# Predictions of a model fitted to DFT (not first-principles results)

Calculations on Hf₅Th₁₅Ga₃P₉ (P2/m) with ML-DFT (PBEsol) yield a bulk resistivity at room temperature of 79 uOhm cm.

Calculations on a Sc₈Hf₉WB₃₆(011̄2) slab (R3̄m) with ML-DFT (PBEsol) yield a surface formation energy of 3.11 J/m2.

Calculations on Ba₃Au₄Ge₂ (C2/m) with ML-r2SCAN+rVV10 yield a formation energy per atom of -0.73 eV atom⁻¹.

With ML-r2SCAN meta-GGA, we obtain for amorphous Zn₀.₄₆Ga₀.₂₈Zr₀.₂₆O₁.₄ (remark: a learned potential made the glass) a low-frequency dielectric constant of 15.6.

With ML-r2SCAN+U, we obtain for MgCo₃F₈ (P4₂/mbc) an electron band mass of 23.1 m_e.

Calculations on AgS (R3̄m) with ML-HSE06 hybrid DFT yield an estimated VBM–CBM gap of 0.00 eV.

Calculations on Rb5CoSeS3 (Imm2) with ML-r2SCAN+rVV10 yield an incompressibility of 20.0 GPa.

Calculations on Ba₄Sb₂Te (Pnma) (at 300 K) with ML-r2SCAN meta-GGA yield a lattice contribution to thermal conductivity in the isotopically pure limit of 0.70 W/m-K.

With ML-HSE06 with spin–orbit coupling, we obtain for the interface of Hg₀.₁₈₇₅Mg₀.₈₁₂₅Te with CdS₀.₁₈₇₅Se₀.₃₁₂₅Te₀.₅, (110) orientation, at the in-plane lattice constant of CdTe (remark: this method failed a lab check) an E_c(CdS₀.₁₈₇₅Se₀.₃₁₂₅Te₀.₅) - E_c(Hg₀.₁₈₇₅Mg₀.₈₁₂₅Te) of -0.96 eV.

With ML-r2SCAN with HSE06 band edges, we obtain for lithium incorporated on the calcium sublattice (Li_Ca) in perovskite calcium hafnium sulfide (in the growth that favours it most) (remark: further charges may be stable) a defect formation energy with E_F halfway between the VBM and CBM of 0.50 eV.

Calculations on Sr₂Si (001) (Pnma) deposited on ZrSe₃ (001) (P2₁/m) with ML-r2SCAN+rVV10 (remark: this method failed a lab check) yield an interface separation energy of 1.24 J/m2.

With ML-r2SCAN with HSE06's shift, we obtain for amorphous Te₀.₅₅Ge₀.₃Se₀.₀₉Ga₀.₀₆ (remark: a learned potential made the glass; this method failed a lab check) an estimated Tauc gap of 0.57 eV.